Surrogate-model predictions for real and hypothetical materials.

crystal & space group & theory & result \\
\hline
titanium silicide (Ti₃Si₄) & Immm, #71 & ML-r2SCAN, quasi-harmonic to first order & mean linear thermal expansion at 300 K by r2SCAN 8.8 10⁻⁶/K \\
CaThMnAl13 & Amm2 & ML-r2SCAN, quasi-harmonic to first order & mean linear thermal expansion at 300 K by r2SCAN 14.9 10⁻⁶/K \\
ZnCu2O3 & Cmmm & ML-r2SCAN & mean linear thermal expansion at 300 K 9.5 ppm/K \\
cadmium tin arsenide (CdSnAs₂) & I4̄2d, #122 & ML-r2SCAN+rVV10 & mean linear thermal expansion at 300 K 5.1 ppm/K \\
Hf3CoNi2S10 & P63/m & ML-r2SCAN & mean linear thermal expansion at 300 K 9.8 ppm/K \\
zinc oxide (ZnO₂) & Pnnm, #58 & ML-r2SCAN, quasi-harmonic to first order & mean linear thermal expansion at 300 K by r2SCAN 10.5 10⁻⁶/K \\
GeV₂O₇ & C2/c, #15 & ML-r2SCAN & mean linear thermal expansion at 300 K 6.4 ppm/K \\
Cu₂SSb₃ & P4̄m2, #115 & ML-r2SCAN, quasi-harmonic to first order & mean linear thermal expansion at 300 K by r2SCAN 11.8 10⁻⁶/K \\
scandium tantalum boride (ScTa₂B₂) & P4/mbm, #127 & ML-r2SCAN, quasi-harmonic to first order & mean linear thermal expansion at 300 K by r2SCAN 5.9 10⁻⁶/K \\
neodymium nickel boride (NdNi₅B₃) & C2, #5 & ML-r2SCAN, quasi-harmonic to first order & mean linear thermal expansion at 300 K by r2SCAN 9.1 10⁻⁶/K \\
LiDy₆Tl₂Ag₂S₁₂ & P1, #1 & ML-r2SCAN, quasi-harmonic to first order & mean linear thermal expansion at 300 K by r2SCAN 14.0 10⁻⁶/K \\
barium strontium tin oxide (BaSr₂SnO₅) & Immm, #71 & ML-r2SCAN, quasi-harmonic to first order & mean linear thermal expansion at 300 K by r2SCAN 11.3 10⁻⁶/K \\
CaPdO3 & R-3 & ML-r2SCAN & mean linear thermal expansion at 300 K 6.5 ppm/K \\
lithium titanium vanadium oxide (Li₄Ti₂V₃O₁₀) & P1̄, #2 & ML-r2SCAN+U & mean linear thermal expansion at 300 K 13.1 ppm/K \\
lanthanum scandium nickel fluoride (La₃Sc₃Ni₁₂F₄) & Ibam, #72 & ML-r2SCAN, quasi-harmonic to first order & mean linear thermal expansion at 300 K by r2SCAN 12.4 10⁻⁶/K \\
praseodymium magnesium nickel oxide (Pr₂MgNiO₆) & P6₃mc, #186 & ML-r2SCAN & mean linear thermal expansion at 300 K 9.3 ppm/K \\
Fe2AlN3 & P3m1 & ML-r2SCAN & mean linear thermal expansion at 300 K 3.4 ppm/K \\
Al₆Tc₃Pb₉WO₃₀ & P4/nmm, #129 & ML-r2SCAN & mean linear thermal expansion at 300 K 7.1 ppm/K \\
TiSiO3 & R-3 & ML-r2SCAN, quasi-harmonic to first order & mean linear thermal expansion at 300 K by r2SCAN 5.3 10⁻⁶/K \\
intermetallic LaHg₃Rh₃ & R3̄m, #166 & ML-r2SCAN & mean linear thermal expansion at 300 K 13.7 ppm/K \\
scandium tin nitride (Sc₂SnN) & P3̄m1, #164 & ML-r2SCAN, quasi-harmonic to first order & mean linear thermal expansion at 300 K by r2SCAN 10.4 10⁻⁶/K \\
Ga2Mn2O7 & Fd-3m & ML-r2SCAN, quasi-harmonic to first order & mean linear thermal expansion at 300 K by r2SCAN 9.0 10⁻⁶/K \\
hafnium zirconium nitride (HfZr₃N) & Pmn2₁, #31 & ML-r2SCAN, quasi-harmonic to first order & mean linear thermal expansion at 300 K by r2SCAN 6.3 10⁻⁶/K \\
intermetallic Sc₃Au₃Sn₄ & P1̄, #2 & ML-r2SCAN, quasi-harmonic to first order & mean linear thermal expansion at 300 K by r2SCAN 15.2 10⁻⁶/K \\